These calculated values have been blurred a little, so none is exact.

In the approximate r2SCAN+rVV10 with HSE06 band edges description of Pnma CaH2(100) on P63mc CdS(11-20), the conduction offset (film less substrate) is about 1.97 eV.
In this work, the conduction offset (film less substrate) for the Lu2WO6(101)/TcP3(100) interface at the approximate r2SCAN+rVV10 with HSE06 band edges level is -0.1 eV.
Our approximate r2SCAN+rVV10 with HSE06 band edges estimate of the conduction offset (film less substrate) for F-43m ZnS(110) on Pm-3m Ca3PN(110) is -0.3 eV.
Question: For Fm-3m ScN(100) on Immm LiC(101), what is the conduction offset (film less substrate) in approximate r2SCAN+rVV10 with HSE06 band edges? Answer: about -1.4 eV.
For reference, the approximate r2SCAN+rVV10 with HSE06 band edges conduction offset (film less substrate) for R-3m CuAlO2(01-12) on Fm-3m BaSe(100) is about 0.11 eV.
At the approximate r2SCAN+rVV10 with HSE06 band edges level, the conduction offset (film less substrate) for the cubic C(110)/NbO2(100) interface is 5.0 eV.
When the Mg2Si(111)/ScF3(110) interface is treated with approximate r2SCAN+rVV10 with HSE06 band edges, the conduction offset (film less substrate) is about -2.1 eV.
As for the CaB2O4(001)/TiPtGe(110) interface, the conduction offset (film less substrate) with approximate r2SCAN+rVV10 with HSE06 band edges comes out at about 2.83 eV.
What does approximate r2SCAN+rVV10 with HSE06 band edges give for the conduction offset (film less substrate) of the Sb2TeSe2(0001)/Cu2O(111) interface? about -1.3 eV.
Entry for the ferroelectric orthorhombic HfO2(100)/Rb2TeCl6(100) interface: approximate r2SCAN+rVV10 with HSE06 band edges conduction offset (film less substrate) = 2.33 eV.
For a system consisting of the SnSe2(0001)/OsP2(010) interface, the approximate r2SCAN+rVV10 with HSE06 band edges conduction offset (film less substrate) is about -0.15 eV.
Within approximate r2SCAN+rVV10 with HSE06 band edges, the conduction offset (film less substrate) for the BaTe(100)/CaO(100) interface comes to about -1.2 eV.
Approximate r2SCAN+rVV10 with HSE06 band edges predicts the conduction offset (film less substrate) for the CaPdF6(01-12)/AlGaN2(100) [wurtzite (11-20)] interface to be -2.59 eV.
Applied to I41/amd GdVO4(110) on P-4m2 Si3Ge(210) [diamond structure (310)] (remark: 4f levels left out), approximate r2SCAN+rVV10 with HSE06 band edges gives the conduction offset (film less substrate) as 0.24 eV.
For the BaO2H2(001)/AgAuF4(112) interface, we find the approximate r2SCAN+rVV10 with HSE06 band edges conduction offset (film less substrate) to be about 4.31 eV.
